Learned estimates of DFT results for real and hypothetical materials (not calculations)

- Gd-Fe-Pd compound Gd3Fe2Pd7 in R-3m: ML-r2SCAN meta-GGA incompressibility 128 GPa
- PaCoC (protactinium cobalt carbide) in P4_2/mmc, (001) facet: ML-r2SCAN meta-GGA E_vac − EF 3.11 eV
- ordered ScAs0.5P0.5(0001) slab in R-3m: ML-r2SCAN meta-GGA surface energy per unit area 1.73 J m⁻²
- GdCl3 in Cmcm, (113) surface: ML-r²SCAN+rVV10 ionisation energy 8.02 eV